Machine-learning estimates for materials that may not exist

According to ML-r²SCAN+U, Li₂Cu₃O₄ (C2/m) has an estimated bandgap energy of 1.23 eV.
According to ML-r²SCAN with HSE06's shift, a-Te-Ge-Sb-As (19 at.% Ge, 12 at.% Sb and 9 at.% As, balance Te) (remark: a learned potential made the glass; this method failed a lab check) has an estimated optical band gap (Tauc) of 0.60 eV.
At the ML-HSE06+SOC level, an InₓGa₁₋ₓAs (x = 0.5)/In₀.₆₈₇₅Al₀.₁₈₇₅Ga₀.₁₂₅As₀.₇₅Sb₀.₂₅ heterostructure, (001) orientation, at the in-plane lattice constant of AlAs₀.₃₇₅Sb₀.₆₂₅ (remark: this method failed a lab check) shows a conduction band offset (In₀.₆₈₇₅Al₀.₁₈₇₅Ga₀.₁₂₅As₀.₇₅Sb₀.₂₅ relative to In₀.₅Ga₀.₅As) of 0.20 eV.
According to ML-r²SCAN+rVV10 with HSE06 band edges, the rhombohedral Y₂C(0001)/orthorhombic Ca₃VN₃(100) contact (remark: this method failed a lab check) has an electron barrier height of 0.86 eV.